Gd3AlGa3Au (P63/mmc) was studied in ML-r2SCAN, where its absorptive part of the interband relative permittivity at 2 eV equals 20.8. Y2Te2S (Cmc21, No. 36) was studied in ML-r²SCAN+rVV10 and r²SCAN, where its electron-polaron mass m_pol equals 0.68 m0. Within ML-r²SCAN+rVV10, C5H12Br3Ni2N (P-1) is found to have a Poisson coefficient of 0.280. Sr3Te3MnSb2 (P-62m) was studied in ML-r2SCAN, where its mean-field ordering temperature equals 236 K.